Surrogate-model predictions

ML-r²SCAN+rVV10 run on Pnma TiB(210) on Pm-3m YZn(110) finished: work of separation = 2.74 J/m²
ML-r²SCAN+rVV10 run on NbPd3(001) on top of CrO2(100) finished: work of separation = 3.15 J/m²
ML-r²SCAN+rVV10 run on F-43m InSb(100) on Fddd Sc2Se3(001) finished: work of separation = 0.56 J/m²
ML-r²SCAN+rVV10 run on C2/m CuAl(10-1) on Fm-3m ThO2(111) (remark: this method failed a lab check: work of separation) finished: work of separation = 1.13 J/m²
ML-r²SCAN+rVV10 run on CoSi2(110) on top of Nb3Pt(100) finished: work of separation = 4.27 J/m²
ML-r²SCAN+rVV10 run on TiO(001) on top of Sn(110) finished: work of separation = 1.62 J/m²
ML-r²SCAN+rVV10 run on Co2B(110) on top of ThNi2(0001) finished: work of separation = 5.57 J/m²
ML-r²SCAN+rVV10 run on SrAl4O7(100) on top of tetragonal GeO2(100) finished: work of separation = 0.47 J/m²
ML-r²SCAN+rVV10 run on V3Sb(100) on top of TmAu(100) finished: work of separation = 3.29 J/m²
ML-r²SCAN+rVV10 run on Pmmn Cu3Sn(001) on P6/mmm YbSi2(11-20) finished: work of separation = 1.37 J/m²
ML-r²SCAN+rVV10 run on AlP(100) on top of MoSe2(0001) finished: work of separation = 0.34 J/m²
ML-r²SCAN+rVV10 run on MgCu2(110) on top of Cu6Sn5(100) finished: work of separation = 2.47 J/m²